Task: estimate the ML-r2SCAN result for the (101) surface of EuCrSb₂P (Pm).
Answer: electron work function 4.24 eV

Task: estimate the ML-HSE06 + spin-orbit coupling result for In0.25Al0.75P/Zn0.375Cd0.125Mg0.5S on InP(001) (remark: this method failed a lab check).
Answer: ΔE_c (Zn₀.₃₇₅Cd₀.₁₂₅Mg₀.₅S relative to In₀.₂₅Al₀.₇₅P) 0.26 eV

Task: estimate the ML-r2SCAN result for Ir₀.₇₈B₀.₁₄K₀.₀₈ glass (remark: a learned potential made the glass; the modulus is about 15% above a fully relaxed glass's).
Answer: Young's modulus (Y) 129 GPa

Q: What does ML-r2SCAN give for NaSr₂SbF₈ (I4̄m2)?
A: The ΔE_f is -3.43 eV atom⁻¹.